ML-DFT (r2SCAN) gives CaLa3Ru (Pm-3m) a mean sound velocity vm of 1.92 km/s.
ML-DFT (r2SCAN) predicts that Ba6Au2N (P21/c) has an interband imaginary permittivity ε″ at 1.25 eV of 15.1.